A fitted model's guesses for known or invented materials.

P-31m Ta2N(10-10) on P-43m Cu3NbS4(100), fit 2 by ML-r2SCAN+rVV10 with HSE06 band edges (remark: this method failed a lab check) => n-type SBH 0.82 eV
P4/mmm FePd(001)/Cmc2₁ Y₃GaO₆(110) interface, lattice match 2 by ML-r2SCAN+rVV10 with HSE06 band edges (remark: this method failed a lab check) => n-type SBH 1.61 eV
Imm2 Cu₂GeTe₃(010)/P-4m2 InGaP₂(100) [zincblende (110)] interface by ML-r2SCAN+rVV10 with HSE06 band edges (remark: this method failed a lab check) => n-type SBH 1.03 eV
Fd-3m PrPt₂(100)/Fm-3m Li₂Se(111) interface, lattice match 2 by ML-r2SCAN+rVV10 with HSE06 band edges (remark: this method failed a lab check; 4f levels left out) => n-type SBH 1.15 eV